Calculated results with some random noise added

1. zinc-blende InP, P_In-Zn_In pair: approximate HSE06 neutral complex dissociation energy 1.39 eV
2. β-Ga2O3, Be on Ga's site next to Ca on Ga's site: approximate HSE06 binding energy (positive if they attract) (Be_Ga(0) + Ca_Ga(0) → Be_Ga–Ca_Ga(0)) 0.69 eV
3. crystalline InGaZnO4, with Ga and Zn ordered in rows, interstitial H atom immediately neighbouring N on the O sublattice: approximate HSE06 binding energy for all-neutral constituents 1.99 eV
4. β-Si3N4, C_N-V_N complex: approximate HSE06 complex binding energy, C_N(-1) + v_N(0) → C_N–v_N(-1) 0.52 eV
5. wurtzite ZnO, 1NN complex of Ga at a site normally held by Zn with the H interstitial: approximate HSE06 binding energy for E_F pinned at the conduction band's bottom -0.62 eV
6. monoclinic HfO2 in P21/c, Ca_Hf-Sc_Hf complex: approximate HSE06 (remark: the host may rearrange around Ca_Hf–Sc_Hf(0); the host may rearrange around Ca_Hf(0)) neutral complex dissociation energy 0.91 eV
7. wurtzite AlN, H interstitial in the first coordination shell of interstitial H: approximate HSE06 binding energy (positive if they attract) (H_i(+1) + H_i(+1) → H_i–H_i(+2)) -0.21 eV
8. zinc-blende GaP in F-43m, N at a site normally held by P in the first coordination shell of a single S atom replacing P: approximate HSE06 (remark: the host may rearrange around N_P–S_P(-1)) complex binding energy with E_F at the conduction band's bottom 0.88 eV